Cu16Sn7MnGe8S32 (Cm, #8) | ML-r²SCAN | modulus of elasticity in shear 28.9 GPa